| Crystal | Space group | Case | Functional | Remark | Result |
|---|---|---|---|---|---|
| Hf3Zr3NiN6 | P42/nmc | (110) slab | ML-DFT-r2SCAN | - | electron work function 2.47 eV |
| Na7TaO6 | R3 | Hf on Ta's site | an ML model of the study of a defect (r2SCAN, against HSE06's band edges) | further charges may be stable | defect formation energy (DFE) with E_F at the center of the band gap, under defect-favoring growth conditions -0.19 eV |
| Ta2Ni/CdS(000-1) interface | - | - | ML-DFT-r2SCAN | - | interfacial energy γ 0.13 J/m^2 |
| body-centered cubic Ta | - | single iron impurity atom | ML-DFT-r2SCAN | - | solution enthalpy referenced to the pure solute element 0.37 eV |